formula	space group	theory	spectral reflectance R(λ) at 450 nm [%]
La8Al2Si	C2/m	ML-r2SCAN	61.3
ThPd4InAl2	R-3m	ML-r2SCAN	39.7
PdAuGa6	C2/m	ML-r2SCAN	71.2
YRh6P4	P3	ML-r2SCAN	48.2
Ta2Al11Ga2Fe12SiAu12	P-6m2	ML-r2SCAN	51.7
PtAuIn	Pmc2_1	ML-r2SCAN	50.0
AlNi4	I4/m	ML-r2SCAN	58.4
YPd6Hf6	Immm	ML-r2SCAN	45.3